# Neural-network predictions

When Zr$_{4}$SiC$_{3}$ in P6$_{3}$/mmc, No. 194 is calculated with ML-DFT-r2SCAN (remark: probably metallic, and in good metals electrons carry most of the heat), the κ$_{ph}$,min is 1.60 W/m·K.